{"compound": "ScAl₂V₃O₁₂", "space_group": "P1̄, no. 2", "method": "ML-HSE06", "shear modulus G [GPa]": 60}
{"compound": "MgCa₂O₃", "space_group": "Imm2, no. 44", "method": "ML-r²SCAN", "shear modulus G [GPa]": 66}
{"compound": "RbMn₃AlFe₆O₁₇", "space_group": "C2/c, no. 15", "method": "ML-r2SCAN+U", "shear modulus G [GPa]": 65}
{"compound": "Sr₆Mn₂RuO₁₂", "space_group": "C2/m, no. 12", "method": "ML-r2SCAN+U", "shear modulus G [GPa]": 72}
{"compound": "MgTa₆Mn₅Ni₃P₆", "space_group": "Amm2, no. 38", "method": "ML-r²SCAN", "shear modulus G [GPa]": 109}
{"compound": "Lu₃Co₂Sn₇", "space_group": "Cmmm, no. 65", "method": "ML-r²SCAN", "shear modulus G [GPa]": 33.1}
{"compound": "TlIn₅S₈", "space_group": "C2/m, no. 12", "method": "ML-r2SCAN+rVV10", "shear modulus G [GPa]": 20.5}
{"compound": "K₂NaF₃", "space_group": "P3̄m1, no. 164", "method": "ML-r²SCAN", "shear modulus G [GPa]": 20.9}